Neural-network predictions for materials that may not exist

We ran ML-DFT (r2SCAN) on Ga3Ni12Rh (P4/mmm) and found that its ε″ (interband, 0.75 eV) is 74.
We ran ML-DFT (r2SCAN) on CaScRuPd (Amm2) and found that its ε″ (interband, 5 eV) is 6.59.